Estimates, from a fitted model

# ML-estimated incompressibility [gigapascals]; ML-estimated formation enthalpy [eV/atom]; ML-estimated melting point [kelvins]
K5AgC2O4 = 27.0 -1.28 890
P8Pd11 = 148 -0.53 1200
MgNiGe2O6 = 152 -2.12 1800
Yb-Co compound Yb7Co3 = 34.6 -0.14 830
AgCr(MoO3)2 = 152 -1.86 1600
barium lutetium iron selenide (BaLu4Fe2Se9) = 58 -1.62 1700
cobalt boride (CoB2) (P6/mmm, hexagonal) = 256 -0.17 1800
Ba3MoNb0.94Ta0.06O8.5 = 70 -2.96 1700